Output of a DFT surrogate for known or invented materials (not calculations):

Formula; Space group; Case; Theory; Remark; (0/−) thermodynamic transition level above the valence band edge [eV]
MgAlBO4; I-4; Mg vacancy; ML-DFT-HSE06; further charges may be stable; 1.62
lithium orthothioborate; Pnma, #62; Si-on-B substitution; ML-DD-RSH-CAM; further charges may be stable; 3.65
K5O5Ta; C2/c, #15; Ta-site vacancy; ML-DFT-HSE06; further charges may be stable; 2.19
Al2Be6O9; P-31m, #162; native O interstitial; ML-r2SCAN with HSE06 band edges; further charges may be stable; 4.17
Ge2O6Ti; C2/c, #15; Nb-on-Ti substitution; ML-r2SCAN with HSE06 band edges; further charges may be stable; 4.67
magnesium aluminate; Cmcm, #63; Li-on-Mg substitution; ML-DFT-HSE06; further charges may be stable; 0.72
Ge2Na4Sb4Se11; R-3m, #166; Se-on-Ge antisite defect; ML-DFT-HSE06; further charges may be stable; 0.51
AlS4Ta; P2/m, #10; Ta-on-S antisite defect; ML-DFT-HSE06; further charges may be stable; 0.80